Estimates, from a fitted model

Columns: ML-estimated tensile modulus [gigapascals]; ML-estimated enthalpy of formation [eV/atom]; ML-estimated Debye temperature Θ_D [kelvin]; ML-estimated incompressibility [GPa]; ML-estimated coefficient of linear thermal expansion [×10⁻⁶ K⁻¹]
Ti2BS = 270 -1.25 650 160 8.7
HfTa4GeN4 = 350 -1.12 400 270 7.6
Li4Sc2V2As2O15 = 110 -2.53 500 76 10.3
LaFe2 = 67 0.00 220 76 10.6
CoBi2O4 = 67 -1.28 230 57 11.3
Fe2AlC = 240 -0.17 550 180 10.9
Ta0.64Co2.36 = 260 -0.17 380 220 9.6
Pr2Co2SiO8 = 170 -2.74 450 140 8.8
InSn12 = 41 -0.04 160 48 20.7
V0.16Ta0.84 = 170 -0.01 250 190 7.2
DyGa3Si3N9 = 250 -1.03 610 180 3.7
Ta4.9Ti3.1O0.02 = 100 -0.04 210 150 7.4
ScNb2 = 75 -0.03 230 120 8.1
Mg3CrN4 = 160 -0.84 630 120 8.1
cubic TiAl0.44Si0.56Co2 [Fm-3m, no. 225] = 250 -0.64 520 200 10.4
Er2Zr2S7 = 100 -2.04 310 80 11.3
hexagonal Zr4AlN3 [P63/mmc, no. 194] = 270 -1.58 540 200 8.6
Si2IrO = 210 -1.12 360 180 6.8
Ni0.57Zn0.43 = 160 -0.21 390 140 14.8
Ta7Rh6 = 260 -0.47 310 250 7.9
Ti3Co3SiP5 = 260 -0.93 560 160 10.4
Ta0.33Fe0.335Si0.0335Al0.3015 = 260 -0.37 400 200 9.1
Ti0.55Ta0.44V0.009Ni0.001C = 514 -0.91 700 280 7.4
cubic Pt4.67Ir1.33 [Fm-3m, no. 225] = 220 0.07 260 280 8.3
Pd5Sn = 140 -0.36 260 170 13.1
Ce0.4Pr1.6B3 = 170 -0.54 400 110 7.4
Fe0.6Co3.4 = 210 -0.04 440 180 10.6
ErAsSe4 = 45 -0.88 200 39 13.1
TbSn1.4Ge0.6 = 100 -0.70 250 66 14.1
Hf0.14Nb0.86Ir2 = 390 -0.60 350 310 6.5
Zr3SiC2 = 300 -1.01 600 170 7.8
K24Si136 = 130 -0.09 490 80 8.6